# Values estimated by a neural network for real and hypothetical materials (not calculations)

With ML-r²SCAN, we obtain for As2 Au2 Mg1 Sn1 (space group Immm) a shear modulus of 21.6 GPa. Calculations on Mn1 S6 Sn3 (space group P21/m) (temperature: 300) with ML-r²SCAN yield a mean lattice thermal conductivity with one isotope of each element at 300 K by the Boltzmann equation in r2SCAN of 1.56 W/(m K). Calculations on CuBSe2(110) contacted by ZrB2(10-11) with ML-r2SCAN+rVV10 with HSE06 band edges (remark: this method failed a lab check) yield an electron barrier of 1.42 eV. With ML-r²SCAN, we obtain for Mo2B on InP(001) an interface energy of 1.03 J/m².